{"compound": "TiMnAl2O6", "space_group": "R-3", "method": "ML-r2SCAN", "predicted gap slope with log volume [eV]": 4.05}
{"compound": "VAl10Ta10Sc", "space_group": "F-43m", "method": "ML-r2SCAN", "absorption of a small sphere in water (400 to 700 nm) [μm²/μm³]": 12.9}
{"compound": "Sn2Cu15NbHf12La4", "space_group": "P-4m2", "method": "ML-r2SCAN", "magnon bandwidth [meV]": 148}
{"compound": "Y4Mg3Pd5Pt2Rh", "space_group": "R-3m", "method": "ML-r2SCAN", "transverse sound speed [km/s]": 1.98}
{"compound": "Ti3ZnBi2Sr2O12", "space_group": "Cmm2", "method": "ML-r2SCAN", "reflectance below the gap": 0.155}
{"compound": "In4Na2K3I9", "space_group": "I4/mmm", "system": "F interstitial defect (F_{i})", "method": "ML-r²SCAN+rVV10, against HSE06's band edges", "defect's deepest level, from the nearer band edge [eV]": 0.375}
{"compound": "PdAuO4", "space_group": "C2/m", "method": "ML-r2SCAN", "electron density of states mass [m_e]": 2.7}
{"compound": "C12H8BrFN2O4", "space_group": "P-1", "method": "ML-r²SCAN+rVV10 shifted to the HSE06 gap", "birefringence at 589 nm": 0.57}